Estimated by a model fitted to DFT

h-BN in P63/mmc, interstitial K next to interstitial K
functional: estimated HSE
remark: shallow levels aren't counted
(2+/0) defect level above the top of the valence band: 3.64 eV

molybdenite (MoS2) in P63/mmc, Sn_Mo-V_S associate
functional: ML-estimated HSE
remark: shallow levels aren't counted
acceptor ionization energy (0/−): 0.14 eV